Machine-learning estimates, not calculations

ML-estimated r2SCAN+rVV10 run on CrB-type TaB(010) on a tetragonal GeO2(101) substrate (remark: this method failed a lab check: work of separation) finished: interface separation energy = 4.31 J/m2
ML-estimated r2SCAN+rVV10 run on tetragonal ZrAl3(101) on a cubic BaNbO3(110) substrate finished: interface separation energy = 1.74 J/m2